Learned estimates of DFT results for possibly hypothetical materials (not first-principles results).

| compound | space group | case | functional | remark | result |
|---|---|---|---|---|---|
| Pt3Sn/β-Ga2O3 (010) | - | - | ML-r2SCAN with HSE06 band edges | this method failed a lab check | Schottky barrier to the conduction band 1.09 eV |
| P6_3/mmc Mo2GaC (0001)/Pm-3m LaZn (111) | - | - | ML-r2SCAN+rVV10 | this method failed a lab check | work of separation per unit area 3.46 J m⁻² |
| Li12VAg3O13(101) | P-4, tetragonal | - | ML-r²SCAN | - | surface energy 0.70 J m⁻² |
| niobium (110) contact to single-layer molybdenum diselenide | - | - | ML-r2SCAN+rVV10 | - | unrelaxed work of separation W_sep 1.70 J m⁻² |
| Sr3CdSe4(111) | P-43m, cubic | from the bulk band edges | ML-r2SCAN+rVV10 | - | ionization potential 4.93 eV |
| Sr2Ge | P1, triclinic | missing germanium atom, at the chemical potential limit most favorable to the defect | ML-r2SCAN with HSE06 band edges | further charges may be stable | energy of defect formation with the Fermi level at the gap centre 0.27 eV |
| In5Sb3Te3 | Pmm2, orthorhombic | - | an ML model of an optimally tuned hybrid with spin-orbit coupling | - | predicted band-gap energy 0.63 eV |
| Si24H16Cl4Ag2FeN8 | P-1, triclinic | - | ML-r2SCAN+rVV10 | - | electron effective mass m* 3.6 m_0 |
| Ca21As8Br18 | Fm-3m, cubic | - | ML-r²SCAN | - | predicted band-gap energy 1.95 eV |
| Fm-3m silver (111) deposited on P6_3/mmc silver cobalt oxide (0001) | - | - | ML-r2SCAN+rVV10 with HSE06 band edges | this method failed a lab check | Schottky barrier to the conduction band 1.67 eV |
| amorphous SiO2/HfO2 stack with a layer of scandium oxide at a cation areal density of 10.9×10¹⁴ cm⁻² | - | - | ML-r²SCAN | a learned potential made the glass; this method failed a lab check; the HfO2 is largely crystalline | ΔV_T -0.118 V |
| amorphous Y2O3-ZrO2-Ta2O5 (33.1 mol% Y2O3 and 20.8 mol% Ta2O5, balance ZrO2) | - | - | ML-r2SCAN+rVV10 | a learned potential made the glass | formation energy -3.59 eV/atom |